Estimates, from a fitted model

# ML-estimated total thermal conductivity [W/(m K)]; ML-estimated melting point [K]; ML-estimated enthalpy of formation ΔH_f [eV atom⁻¹]; ML-estimated characteristic Debye temperature [K]
AgTe8W6: 2.0 1400 -0.10 147
CrGeSe3: 2.8 1100 -0.54 233
Ga2GeS6Sr: 1.0 1200 -1.14 285
NaAg3Se2 (sodium silver selenide): 0.36 1100 -0.42 170
Bi1.5Sb0.5Te1.2Se1.8: 0.76 910 -0.23 174
GeSe3Tl2: 0.41 730 -0.38 126
VZn3F11 (vanadium zinc fluoride): 1.9 820 -2.71 367
ZnCl1.85Br0.15 (#136): 1.4 620 -1.43 187
AlVGa2 intermetallic (#225): 6.9 1300 -0.24 493
Au0.97Zn0.03Pd (F-43m): 110 1500 -0.11 216
Zr0.19Ti0.81CoSb (zirconium titanium cobalt antimonide) (#216): 13 1700 -0.68 408
Tl2Pd3Se4 (thallium palladium selenide): 1.1 930 -0.37 152
Na5O5Sb: 2.8 1300 -1.81 421
Ba0.804Sr0.2Mg0.982Fe0.011Mn0.003C2O6: 2.8 1200 -2.43 418
BaBiFS3Sr: 0.78 1400 -2.03 231
sulphur monoxide: 4.3 290 -0.85 205
LiO6Si2Tm: 3.9 1700 -3.32 547
As12Ru4Sm: 3.2 1500 -0.48 352
AgO5: 2.7 400 0.09 221
Cd2.97In0.03As2 (cadmium indium arsenide): 1.5 1000 -0.11 184
BrHf3Se4: 2.6 1800 -1.46 200
BaIn2SiSe6: 0.54 1200 -1.03 195
AgDyS2 (silver dysprosium sulfide): 1.0 1500 -1.52 224
SrPdS2 (strontium palladium sulfide): 2.2 1400 -1.35 262
Ag3Ge2Sc6Te6: 2.5 1500 -0.96 237
BiLiOSe: 1.1 1100 -1.19 232
La0.1Nd0.9BiPt intermetallic: 1.2 1700 -1.07 207
LaCo1.6Ni0.4P2 (lanthanum cobalt nickel phosphide): 12 1600 -1.03 389
Cr2GdKO8: 3.0 1200 -2.32 305
AgAuI4 (silver gold iodide) (#14): 0.48 600 -0.17 118
NaAuS (sodium gold sulfide): 1.4 930 -0.68 162
Sr2CdS3 (strontium cadmium sulfide) (#62): 1.6 1600 -1.86 273